Estimates for ideal, clean interfaces

estimated r²SCAN+rVV10 run on P63/mmc Sr(0001) on Pca21 ZrO2(100) (remark: this method failed a lab check: work of separation) finished: work of separation = 1.36 J/m²
estimated r²SCAN+rVV10 run on Sr(111) on Ti₂N(110) (anti-rutile structure) (remark: this method has passed no lab check, and failed one on pairs that react) finished: work of separation = 1.62 J/m²
estimated r²SCAN+rVV10 run on film of ScSi(001) (Cmcm) on TiSe₂(0001) (P-3m1) finished: work of separation = 1.05 J/m²
estimated r²SCAN+rVV10 run on film of Co(110) (Fm-3m) on MgAg(110) (Pm-3m) finished: work of separation = 2.57 J/m²
estimated r²SCAN+rVV10 run on film of Cu₃TaSe₄(100) (P-43m) on HfZrO₄(001) (P-1) [baddeleyite (001)] finished: work of separation = 0.63 J/m²
estimated r²SCAN+rVV10 run on Cmcm ScSi(010) on P63mc ZnS(10-10) [4H polytype] (remark: this method failed a lab check: work of separation) finished: work of separation = 1.51 J/m²
estimated r²SCAN+rVV10 run on film of MoSi₂(001) (I4/mmm) on ZnF₂(110) (P4₂/mnm) (remark: this method failed a lab check: work of separation) finished: work of separation = 1.57 J/m²
estimated r²SCAN+rVV10 run on film of HoHg(111) (Pm-3m) on ZnTiO₃(0001) (R-3) (remark: this method failed a lab check: work of separation) finished: work of separation = 2.88 J/m²
estimated r²SCAN+rVV10 run on film of PdTe(10-10) (P6₃/mmc) on Cu₂GeTe₃(010) (Imm2) finished: work of separation = 0.91 J/m²
estimated r²SCAN+rVV10 run on R-3m KTbS2(10-14) on F-43m InP(110) finished: work of separation = 0.6 J/m²
estimated r²SCAN+rVV10 run on film of TiAlN₂(001) (P4/mmm) [rock salt (100)] on Ca₃PN(100) (Pm-3m) (remark: this method failed a lab check: work of separation) finished: work of separation = 1.43 J/m²
estimated r²SCAN+rVV10 run on P63/mmc Tc(0001) on R-3m NaInSe2(11-20) (remark: this method failed a lab check: work of separation) finished: work of separation = 1.98 J/m²